Estimates, from a fitted model

Each compound, then its ML-estimated band gap energy [electron volts]
Sr2AuNbO6, 2.4
In2Ge3As6Se21, 1.7
EuV6S8, 0.12
Cs3AuCl6, 2.1
InP2, 0.9
BiBr0.8Cl0.2O, 2.8
CuSbPbS2.02Se0.98, 1.1
Li6MgNd6O25Pb6, 2.7
Hg4As2N3, 1.2
Tl0.5Sn0.2SbPb1.55S4, 1.3
Ba2Dy3Sb3O14, 4.1
LuAgSe2, 1.8
HIn(IO3)4, 4.1
Ru0.85Rh0.15S1.96, 1.2
Sr0.04Ba1.96InSbSe5, 1.9
AlAs0.12P0.88, 2.3
Rb1.94K0.06Se (space group Fm-3m), 2.3
Na3SeNO3, 4.2
Ba3Ho2(AsS4)4, 2.5
LiLaMg2H7, 2.9
YbAl2P3O12, 4.3